{"formula": "K6CoS4", "sg": "No. 186", "case": "at T = 300 K", "xc": "ML-r²SCAN+rVV10", "isotopically pure lattice thermal conductivity [W/(m K)]": 1.41}
{"formula": "KAuO", "sg": "No. 139", "case": "at T = 300 K", "xc": "ML-r²SCAN", "isotopically pure lattice thermal conductivity [W/(m K)]": 2.38}
{"formula": "Fr2PoCl6", "sg": "No. 225", "case": "at T = 300 K", "xc": "ML-r²SCAN+rVV10", "isotopically pure lattice thermal conductivity [W/(m K)]": 0.61}
{"formula": "SrSi8O14", "sg": "No. 55", "xc": "ML-r²SCAN", "mean lattice thermal conductivity with one isotope of each element at 300 K by the Boltzmann equation in r2SCAN [W/(m K)]": 5.5}
{"formula": "Li3La3Te2O12", "sg": "No. 230", "case": "temperature: 300", "xc": "ML-r²SCAN", "mean lattice thermal conductivity with one isotope of each element at 300 K by the Boltzmann equation in r2SCAN [W/(m K)]": 6.2}
{"formula": "RbK2LiPb4", "sg": "No. 63", "case": "at T = 300 K", "xc": "ML-r²SCAN", "isotopically pure lattice thermal conductivity [W/(m K)]": 0.40}
{"formula": "SrAlF5", "sg": "C2/c", "case": "at 300 K", "xc": "ML-r²SCAN", "isotopically pure lattice thermal conductivity [W/(m K)]": 2.99}
{"formula": "SrAl2Se4", "sg": "No. 161", "case": "at T = 300 K", "xc": "ML-r²SCAN", "isotopically pure lattice thermal conductivity [W/(m K)]": 0.80}
{"formula": "Ga2GeO5", "sg": "No. 58", "case": "at T = 300 K", "xc": "ML-r²SCAN", "isotopically pure lattice thermal conductivity [W/(m K)]": 3.3}
{"formula": "BP3O6", "sg": "No. 198", "case": "temperature: 300", "xc": "ML-r²SCAN", "mean lattice thermal conductivity with one isotope of each element at 300 K by the Boltzmann equation in r2SCAN [W/(m K)]": 0.73}
{"formula": "Rb7MgCdGe7Te18", "sg": "No. 2", "case": "temperature: 300", "xc": "ML-r²SCAN+rVV10", "mean lattice thermal conductivity with one isotope of each element at 300 K by the Boltzmann equation in r2SCAN [W/(m K)]": 0.253}
{"formula": "CsZnScS3", "sg": "No. 62", "case": "at T = 300 K", "xc": "ML-r²SCAN+rVV10", "isotopically pure lattice thermal conductivity [W/(m K)]": 2.21}
{"formula": "AgGeSnP3", "sg": "No. 8", "case": "at T = 300 K", "xc": "ML-r²SCAN", "isotopically pure lattice thermal conductivity [W/(m K)]": 7.9}
{"formula": "K4Rb2Sn12O21", "sg": "No. 9", "xc": "ML-r²SCAN", "mean lattice thermal conductivity with one isotope of each element at 300 K by the Boltzmann equation in r2SCAN [W/(m K)]": 1.34}
{"formula": "K3SrGa4PdS9", "sg": "No. 1", "case": "at T = 300 K", "xc": "ML-r²SCAN", "isotopically pure lattice thermal conductivity [W/(m K)]": 0.67}
{"formula": "ThFe4P12", "sg": "No. 204", "case": "at T = 300 K", "xc": "ML-r²SCAN", "isotopically pure lattice thermal conductivity [W/(m K)]": 18.5}
{"formula": "La2Si2As5F", "sg": "No. 19", "case": "temperature: 300", "xc": "ML-r²SCAN", "mean lattice thermal conductivity with one isotope of each element at 300 K by the Boltzmann equation in r2SCAN [W/(m K)]": 2.38}
{"formula": "K3Bi2ScTe6", "sg": "No. 12", "case": "at T = 300 K", "xc": "ML-r²SCAN+rVV10", "isotopically pure lattice thermal conductivity [W/(m K)]": 1.24}
{"formula": "BeSnP2", "sg": "P-4m2", "xc": "ML-r²SCAN", "mean lattice thermal conductivity with one isotope of each element at 300 K by the Boltzmann equation in r2SCAN [W/(m K)]": 55}
{"formula": "K3Mg2SbI10", "sg": "Pm", "xc": "ML-r²SCAN+rVV10", "mean lattice thermal conductivity with one isotope of each element at 300 K by the Boltzmann equation in r2SCAN [W/(m K)]": 0.287}
{"formula": "ordered Mg0.2Zn0.8Se", "sg": "No. 36", "xc": "ML-r²SCAN+rVV10", "mean lattice thermal conductivity with one isotope of each element at 300 K by the Boltzmann equation in r2SCAN [W/(m K)]": 12.0}
{"formula": "Zn3WN4", "sg": "P-43m", "case": "at 300 K", "xc": "ML-r²SCAN", "isotopically pure lattice thermal conductivity [W/(m K)]": 51}
{"formula": "Mn3SiSe5", "sg": "No. 17", "case": "at T = 300 K", "xc": "ML-r²SCAN+rVV10", "isotopically pure lattice thermal conductivity [W/(m K)]": 1.26}
{"formula": "ordered In0.5Al0.5S", "sg": "No. 156", "xc": "ML-r²SCAN+rVV10", "mean lattice thermal conductivity with one isotope of each element at 300 K by the Boltzmann equation in r2SCAN [W/(m K)]": 9.0}
{"formula": "B2GdGaO6", "sg": "No. 14", "case": "at T = 300 K", "xc": "ML-r²SCAN", "isotopically pure lattice thermal conductivity [W/(m K)]": 5.4}
{"formula": "SnSi4", "sg": "R-3m", "xc": "ML-r²SCAN+rVV10", "mean lattice thermal conductivity with one isotope of each element at 300 K by the Boltzmann equation in r2SCAN [W/(m K)]": 40}
{"formula": "Mg4AlGa3Te8O2", "sg": "No. 2", "case": "at T = 300 K", "xc": "ML-r²SCAN+rVV10", "isotopically pure lattice thermal conductivity [W/(m K)]": 2.51}
{"formula": "AgCu2AsS4", "sg": "No. 121", "case": "at T = 300 K", "xc": "ML-r²SCAN", "isotopically pure lattice thermal conductivity [W/(m K)]": 1.20}
{"formula": "MgTiAs2O8", "sg": "No. 35", "case": "at T = 300 K", "xc": "ML-r²SCAN", "isotopically pure lattice thermal conductivity [W/(m K)]": 12.6}
{"formula": "MgGeN2", "sg": "Pna21", "case": "at 300 K", "xc": "ML-r²SCAN", "isotopically pure lattice thermal conductivity [W/(m K)]": 71}
{"formula": "K3VO(CO3)(O2)2", "sg": "Cm", "case": "at 300 K", "xc": "ML-r²SCAN", "isotopically pure lattice thermal conductivity [W/(m K)]": 0.88}
{"formula": "K6Ge2O7", "sg": "No. 14", "xc": "ML-r²SCAN", "mean lattice thermal conductivity with one isotope of each element at 300 K by the Boltzmann equation in r2SCAN [W/(m K)]": 0.89}